Estimated by a model fitted to DFT

compound & method & separation work [J m-2] \\
\hline
Pm-3m LaSn3(110) on Fm-3m Al(100) & ML-r2SCAN+rVV10 & 1.34 \\
P-1 HfZrO4(001) [baddeleyite (001)] on P4/mbm RbAlF4(001) & ML-r2SCAN+rVV10 & 0.21 \\